Machine-learning estimates for real and hypothetical materials (not simulated directly):

| crystal | space group | theory | elastic constant (C33) [GPa] |
|---|---|---|---|
| orthorhombic BaCuYS$_3$ | Cmcm, #63 | ML-r2SCAN | 120 |